Calculated results with some random noise added

cubic Y2O3 (Ia-3), F on O's site next to Si on Y's site; approximate HSE06; ε(2+/0) − E_v: 4.09 eV
wurtzite AlN (P63mc), B on Al's site next to C on N's site; approximate HSE06; binding energy E_b for neutral pair from neutral constituents (energy released on pairing): 1.11 eV
wurtzite GaN (P63mc), Ge on Ga's site next to Mn on Ga's site; approximate HSE06; binding energy E_b for (Ge_Ga-Mn_Ga)^{•} from Ge_Ga^{•} + Mn_Ga^{×} (energy released on pairing): 0.48 eV
α-quartz silica, defect pair of a B substitutional on Si and interstitial Na; approximate HSE06; binding energy E_b for (B_Si-Na_i)^{•} from B_Si^{×} + Na_i^{•} (energy released on pairing): 0.09 eV
monoclinic HfO2 (P21/c), Ba on Hf's site next to Nb on Hf's site; approximate HSE06 (remark: the host may rearrange around Ba_Hf–Nb_Hf(+2); a lower state of Ba_Hf–Nb_Hf(+2) may be missing; the host may rearrange around Ba_Hf–Nb_Hf(+1)); ε(2+/+) − E_v: 0.35 eV
hexagonal boron nitride, defect pair of a C substitutional on B and a Mg substitutional on B; approximate HSE06; ε(+/0) − E_v: 0.57 eV